Machine-learning estimates, not calculations

Fm-3m VN(100) on R-3m CdCN2(11-20) by ML-predicted r2SCAN+rVV10 (remark: this method failed a lab check: work of separation) → interface separation energy 1.03 J m⁻²
Fd-3m LuRh2(100) on Im-3m Mo(100) by ML-predicted r2SCAN+rVV10 → interface separation energy 4.82 J m⁻²
Zr$_5$Si$_3$(10$\bar{1}$0) (P6$_3$/mcm) on top of Au(110) (Fm$\bar{3}$m) by ML-predicted r2SCAN+rVV10 → interface separation energy 3.75 J m⁻²
V$_2$C(110) (Pbcn) on top of ScAlO$_3$(100) (Pnma) by ML-predicted r2SCAN+rVV10 (remark: this method failed a lab check: work of separation) → interface separation energy 2.92 J m⁻²
Co$_2$AlSi$_2$(01$\bar{1}$1) (P$\bar{3}$m1) on top of C(111) (Fd$\bar{3}$m) by ML-predicted r2SCAN+rVV10 (remark: this method failed a lab check: work of separation) → interface separation energy 4.5 J m⁻²
NiSi$_2$(111) (Fm$\bar{3}$m) on top of TiAl$_3$(001) (I4/mmm) by ML-predicted r2SCAN+rVV10 → interface separation energy 2.97 J m⁻²
NbAu$_2$(10$\bar{1}$0) (P6/mmm) on top of Pt$_3$Ge(112) (I4/mcm) by ML-predicted r2SCAN+rVV10 → interface separation energy 4.68 J m⁻²
YSi$_2$(10$\bar{1}$0) (P6/mmm) on top of ScRh$_3$(110) (Pm$\bar{3}$m) by ML-predicted r2SCAN+rVV10 → interface separation energy 4.52 J m⁻²
NiAl(110) on GeO2(110) (rutile structure) by ML-predicted r2SCAN+rVV10 (remark: this method failed a lab check: a work of adhesion's change between two substrates) → work of interfacial separation per unit area 1.43 J m⁻²
Ca(111) on ZnO(10−10) (wurtzite structure) by ML-predicted r2SCAN+rVV10 (remark: this method failed a lab check: a work of adhesion's change between two substrates) → work of interfacial separation per unit area 1.77 J m⁻²
W(110) (Pm$\bar{3}$n) on top of ScAl$_3$(110) (Pm$\bar{3}$m) by ML-predicted r2SCAN+rVV10 → interface separation energy 4.18 J m⁻²
MgB$_2$(10$\bar{1}$1) (P6/mmm) on top of PdHg(110) (P4/mmm) by ML-predicted r2SCAN+rVV10 → interface separation energy 2.06 J m⁻²
Ti$_3$O(0001) (P$\bar{3}$1c) on top of Ag$_3$Sn(100) (Pmmn) by ML-predicted r2SCAN+rVV10 → interface separation energy 3.29 J m⁻²
P63mc GaN(10-10) on Pna21 CdP2(100) by ML-predicted r2SCAN+rVV10 → interface separation energy 1.34 J m⁻²
TaSb$_2$(001) (C2/m) on top of HfSe$_2$(0001) (P$\bar{3}$m1) by ML-predicted r2SCAN+rVV10 (remark: this method failed a lab check: work of separation) → interface separation energy 1.12 J m⁻²
CuAl$_2$(101) (I4/mcm) on top of Sr(0001) (P6$_3$/mmc) by ML-predicted r2SCAN+rVV10 → interface separation energy 1.77 J m⁻²
PbSe(110) (Fm$\bar{3}$m) on top of ZnCl$_2$(010) (Pna2$_1$) by ML-predicted r2SCAN+rVV10 → interface separation energy 0.56 J m⁻²
Pb(111)/V-terminated SrVO$_3$(001) by ML-predicted r2SCAN+rVV10 (remark: this method has passed no lab check, and failed one on pairs that react) → work of interfacial separation per unit area 0.66 J m⁻²
Pm-3m VTc(100) on I41md NbAs(001) by ML-predicted r2SCAN+rVV10 → interface separation energy 4.77 J m⁻²
Pm-3m TmAu(111) on P63/mmc Ti(0001) by ML-predicted r2SCAN+rVV10 → interface separation energy 3 J m⁻²
R-3m Sb(0001) on Fm-3m MgSe(100) by ML-predicted r2SCAN+rVV10 (remark: this method failed a lab check: work of separation) → interface separation energy 0.37 J m⁻²
HfIr$_3$(100) (Pm$\bar{3}$m) on top of SrS$_2$(112) (I4/mcm) by ML-predicted r2SCAN+rVV10 (remark: this method failed a lab check: work of separation) → interface separation energy 2.79 J m⁻²
Pt$_2$B(0001) (P6$_3$/mmc) on top of Ca$_2$SnO$_4$(010) (Pbam) by ML-predicted r2SCAN+rVV10 (remark: this method failed a lab check: work of separation) → interface separation energy 1.47 J m⁻²
Ir$_2$P(100) (Fm$\bar{3}$m) on top of Pt(110) (Fm$\bar{3}$m) by ML-predicted r2SCAN+rVV10 → interface separation energy 4.37 J m⁻²
Na$_3$OCl(100) (Pm$\bar{3}$m) on top of BaTe(100) (Fm$\bar{3}$m) by ML-predicted r2SCAN+rVV10 → interface separation energy 0.51 J m⁻²
LaNi$_2$(111) (Fd$\bar{3}$m) on top of ThIr$_5$(11$\bar{2}$1) (P6/mmm) by ML-predicted r2SCAN+rVV10 → interface separation energy 3.54 J m⁻²
TaS$_3$(10$\bar{1}$) (P2$_1$/m) on top of MnAs(10$\bar{1}$1) (P6$_3$/mmc) by ML-predicted r2SCAN+rVV10 → interface separation energy 0.71 J m⁻²
Ba$_2$SnO$_4$(001) (I4/mmm) on top of CuSbS$_2$(001) (Pnma) by ML-predicted r2SCAN+rVV10 → interface separation energy 0.5 J m⁻²
YCu$_5$(10$\bar{1}$0) (P6/mmm) on top of AuZn(110) (Pm$\bar{3}$m) by ML-predicted r2SCAN+rVV10 → interface separation energy 2.78 J m⁻²
Cu$_3$Al(100) (Pmmn) on top of Ni$_2$Si(101) (Pnma) by ML-predicted r2SCAN+rVV10 → interface separation energy 3.53 J m⁻²
Cu2ZnGeS4(001) [I-42m]/NaNO3(10-11) [R-3c] by ML-predicted r2SCAN+rVV10 → interface separation energy 0.32 J m⁻²
MnTe(10$\bar{1}$0) (P6$_3$/mmc) on top of AgCuS(001) (Cmcm) by ML-predicted r2SCAN+rVV10 → interface separation energy 1.09 J m⁻²